Learned estimates of DFT results for materials that may not exist (not simulated directly):

ML-HSE06 hybrid DFT predicts that Li2CeCu2S4 (lithium cerium copper sulfide) (space group C2/m) has an ε_∞ of 6.84.
ML-HSE06 hybrid DFT gives BiAgSF2 (space group Cmcm) an ε_∞ of 5.02.
ML-r2SCAN meta-GGA gives ZnRbB3O6 (space group P-1) an ε_∞ of 2.51.
ML-r2SCAN meta-GGA gives Ti3CaGe4Se4O24 (space group C2/c) an ε_∞ (r2SCAN) of 3.80.
ML-r²SCAN+U gives Co2Sc2O7 (space group I41/a) an ε_∞ of 9.6.
ML-HSE06 hybrid DFT gives CoZnN4O12 (space group C2/c) an ε_∞ of 2.63.
ML-HSE06 hybrid DFT predicts that Tl2Nb3LaBa6O18 (space group P-1) has an ε_∞ of 4.53.
ML-HSE06 hybrid DFT gives ThCl4 (thorium tetrachloride) (space group I41/amd) an ε_∞ of 3.56.
ML-HSE06 hybrid DFT gives CrTaF6 (chromium tantalum fluoride) (space group I4/mmm) an ε_∞ of 2.16.
ML-r2SCAN meta-GGA gives ThOS (thorium oxysulfide) (space group P4/nmm) an ε_∞ of 6.62.
ML-r2SCAN meta-GGA predicts that B3CO6 (space group C2) has an ε_∞ (r2SCAN) of 2.53.
ML-r2SCAN meta-GGA gives Zn2TiO4 (zinc orthotitanate) (space group Fddd) an ε_∞ of 3.89.
ML-HSE06 hybrid DFT gives Sc2SO12Se3 (space group P-1) an ε_∞ of 3.11.
ML-r2SCAN meta-GGA gives Ra2Sb2O7 (space group Imma) an ε_∞ (r2SCAN) of 4.07.
ML-r2SCAN meta-GGA gives InGa2N3 (space group P61) an ε_∞ (r2SCAN) of 6.17.
ML-r²SCANh gives Zn3MgSi3As6S (space group R3) an ε_∞ of 8.7.
ML-r²SCAN+U and HSE06 gives Ga4O11As2 (space group P-1) an ε_∞ of 3.15.
ML-r2SCAN meta-GGA gives Cd2As2O7 (cadmium pyroarsenate) (space group Pm) an ε_∞ of 3.42.
ML-HSE06 hybrid DFT predicts that Cu2AsPO7 (space group C2221) has an ε_∞ of 3.28.
ML-HSE06 hybrid DFT predicts that Nb8Ni7PtO28 (niobium nickel platinum oxide) (space group P-1) has an ε_∞ of 5.11.
ML-r2SCAN meta-GGA gives AgZn2GaSe4 (silver zinc gallium selenide) (space group I-42m) an ε_∞ (r2SCAN) of 7.05.
ML-PBEsol+U gives CaSr2SiO5 (space group P4/ncc) an ε_∞ of 3.40.
ML-r2SCAN meta-GGA gives Rb3CrO6H6 (space group R-3c) an ε_∞ of 2.64.
ML-r2SCAN meta-GGA predicts that Nb2Ga3PO12 (space group P21/c) has an ε_∞ of 4.35.
ML-HSE06 hybrid DFT predicts that Cd2SiS4 (space group I-42m) has an ε_∞ of 4.74.
ML-r²SCAN+U and HSE06 gives Be2Mn3O8 (space group C2/m) an ε_∞ of 5.72.
ML-r2SCAN meta-GGA gives BaHfP2O8 (space group Pnma) an ε_∞ (r2SCAN) of 2.94.
ML-HSE06, on the structure from r²SCAN+U predicts that Fe24MnLu2Sr3O44 (space group P2/c) has an ε_∞ of 5.08.
ML-r2SCAN meta-GGA predicts that BaSn2S3 (barium tin sulfide) (space group P21/m) has an ε_∞ (r2SCAN) of 7.72.
ML-HSE06 hybrid DFT predicts that LaSiAlO5 (space group P31) has an ε_∞ of 3.05.
ML-r2SCAN meta-GGA gives CaPd2O5 (calcium palladium oxide) (space group P-1) an ε_∞ (r2SCAN) of 8.5.
ML-HSE06, on the structure from r²SCAN+U predicts that Ni4CrTaY4O14 (space group P21/m) has an ε_∞ of 4.54.